At the ML-BEEF-vdW, on RPBE's structures level, the (011) surface of ScMn3Si [P21/m] shows a BEEF-vdW hydrogen adsorption energy E_ads of -0.8 eV.

At the ML-r²SCAN+rVV10 level, In22.6Ge14.5O62.9 glass (remark: a learned potential made the glass) shows a modulus of elasticity in tension of 95 GPa.

At the ML-r2SCAN level, NbVCu2Si4 (niobium vanadium copper silicide) [Cmme, No. 67] shows a B0 of 177 GPa.

At the ML-r²SCAN+rVV10 with HSE06 band edges level, the tetragonal Nb5Se4 (110)/cubic BP (110) contact (remark: this method failed a lab check) shows an Ec − EF at the interface of 1.2 eV.

According to ML-r2SCAN, BeAl2SiP4 [I-42m, No. 121] (remark: without LO-TO splitting) has a highest phonon wavenumber at q = 0 (without LO–TO splitting) of 553 cm-1.

At the ML-r2SCAN level, Tb2GaTe [Cmcm] shows a plasma frequency of 2.8 eV.

At the ML-r2SCAN level, HgZn2S3 (mercury zinc sulfide) [Cc, No. 9] shows an electronic dielectric permittivity εel (r2SCAN meta-GGA) of 6.4.

At the ML-r²SCAN+rVV10 level, K2ZnV2O7 (potassium zinc vanadium oxide) [P-42_1m, No. 113] shows an average electron effective mass of 15 m₀.

According to ML-r²SCAN+rVV10, the Fe (110)/B-terminated NbB2 (0001) (aluminium diboride structure) interface (remark: this method failed a lab check) has a work of separation of 4.9 J m-2.

According to ML-r2SCAN, a neutral yttrium vacancy in La5YGe4 (lanthanum yttrium germanide) [P312, No. 149] (in the yttrium-rich limit) has a defect formation energy of 2.2 eV.

According to ML-r²SCANh, ordered AgIn0.5Al0.5Se2 [I-4, No. 82] has a static εr of 9.

According to ML-r²SCAN+rVV10, lanthanum-gallium-germanium-sulfur glass (20 at.% La, 14 at.% Ga, 33 at.% Ge and 33 at.% S) (remark: a learned potential made the glass) has a mass density of 5.0 g cm⁻³.

According to ML-r²SCAN, quasi-harmonic to first order, Co3Be4B2 (cobalt beryllium boride) [P-62m, No. 189] has an αV/3 at 300 K (r2SCAN) of 9 ppm/°C.

At the ML-DD-RSH-CAM level, a fluorine atom occupying an oxygen lattice site in Ca4OS3 [Pmn2_1, No. 31] (remark: further charges may be stable) shows a (+/0) defect level above the top of the valence band of 4.6 eV.

According to ML-r2SCAN, amorphous SiO2/HfO2 with a mixed-oxide dipole layer (50% Be, 50% Ra) (remark: a learned potential made the glass; this method failed a lab check; the HfO2 is largely crystalline) has a threshold voltage shift of -0.67 V.

At the ML-r2SCAN level, amorphous SiO2/HfO2 with a mixed-oxide dipole layer (50% Mo, 50% P) (remark: a learned potential made the glass; this method failed a lab check; the HfO2 is largely crystalline) shows a threshold voltage shift of -0.36 V.

At the ML-HSE06 level, the (0001) face of Li2Ti4O9 (lithium titanium oxide) [P-3c1, No. 165] (from the bulk band edges) shows an ionization potential (IP) of 7.1 eV.

At the ML-r²SCAN+rVV10 with HSE06 band edges level, monolayer ZrNCl on As(01-12) (remark: this method failed a lab check) shows an Ec − EF at the interface of 0.2 eV.

According to ML-r2SCAN, La3GdO4Br4 [P4mm, No. 99] has an estimated energy band gap of 4.0 eV.

At the ML-r²SCAN+rVV10 level, bcc Ta (100) covered by cubic VN (100), coincidence cell 2 (remark: this method failed a lab check) shows a work of separation of 3.6 J m-2.

According to ML-r²SCAN+rVV10, the Y (10-10)–1L PbI2 interface has an energy per unit area to separate the interface into unrelaxed slabs of 3.3 J m-2.

According to ML-HSE06 on a learned potential's paths, Al migration by the vacancy mechanism in Ce3FeAlS7 [P63] (charge: 2, path: the easiest) has an E_mig of 1.2 eV.

According to ML-PBEsol+U, RaLa2ZrO6 [P21/c] (remark: without LO-TO splitting) has a highest phonon wavenumber at q = 0 (without LO–TO splitting) of 645 cm-1.

According to ML-r²SCAN+rVV10, the RuAl (110)/Al-terminated Ti2AlN (0001) (211 MAX structure) interface (remark: this method failed a lab check) has a work of separation of 4.1 J m-2.

At the ML-r²SCAN+rVV10 with HSE06 band edges level, P-3m1 Ag2F(10-10) on Fm-3m CaS(100) (remark: this method failed a lab check) shows an Ec − EF at the interface of 2.2 eV.

At the ML-r2SCAN level, Ba2Zn5Ga3 [Pmmn] shows a B0 of 50 GPa.

According to ML-r2SCAN, Tl3Nb on amorphous HfSiO4 (remark: a learned potential made the glass; this method failed a lab check) has an effective work function (EWF) of 4.1 eV.

At the ML-DD-RSH-CAM level, a silicon atom occupying an aluminum lattice site in chalcopyrite CuAlTe2 (remark: further charges may be stable) shows a (0/−) defect level above the top of the valence band of 1.6 eV.

According to ML-r2SCAN, amorphous Ga21Nb15Se47Te17 (remark: a learned potential made the glass) has a static relative permittivity εr of 16.

At the ML-r2SCAN level, the (010) face of FeBiO3 (iron bismuth oxide) [Pna2_1, No. 33] (from the bulk band edges) shows an ionization potential (IP) of 6.2 eV.

According to ML-r2SCAN, germanium-arsenic-selenium glass (12 at.% Ge, 33 at.% As and 55 at.% Se) (remark: a learned potential made the glass) has a static relative permittivity εr of 10.

At the ML-r²SCAN+rVV10 with HSE06 band edges level, P-3m1 HfSe2(0001) on F-43m GaAs(110) shows a valence band offset (film relative to the substrate) of -0.6 eV.